Estimates, from a fitted model

For each compound: ML-estimated Debye characteristic temperature [K]; ML-estimated Young's modulus [GPa]; ML-estimated formation enthalpy [eV/atom]
Nd2Os2O7 | 420, 200, -2.4
CuNi0.82Si1.18 | 430, 180, -0.29
Cr5AsB2 | 610, 320, -0.35
HfPd2I | 170, 72, -0.77
Ca8Cu5 | 240, 35, -0.12
Ti5KSb3 | 260, 90, -0.63
GdFe6Ge6 | 430, 210, -0.28
SrPGe3 | 290, 80, -0.46
Fe3Co2Si | 480, 220, -0.27
La5NiPb3 | 160, 56, -0.68
Ge5P3 | 340, 90, -0.09
Cr2SnRh | 330, 160, -0.20
InBi3As4 | 170, 52, -0.05
Be13Pr | 890, 260, -0.15
orthorhombic LaFeGa2 (Cmcm, orthorhombic) | 260, 90, -0.49
Sr0.3Ba0.7CuSb | 250, 79, -0.74
DyTlNi | 220, 90, -0.45
PrIr2F2 | 260, 150, -2.1
Ba9Zn3SiPt3O20 | 330, 120, -2.4
Hf2Sb3Ag | 240, 110, -0.45
Nb0.4Mo0.6B2 | 780, 490, -0.53
Hf0.75Ta0.25 | 150, 90, -0.05
ScCo3As4 | 370, 170, -0.56
Hf2TlN | 260, 180, -1.0
SiInPt | 260, 120, -0.52
NbWCr6 | 480, 290, 0.02
Y3Au | 180, 50, -0.50
Ca3Si5 | 460, 90, -0.43
KBi2Se3.26Te0.74 | 160, 38, -0.56
ZrInIr | 250, 150, -0.75
NiSO | 430, 140, -0.9
Ag3SbSe4 | 150, 31, -0.15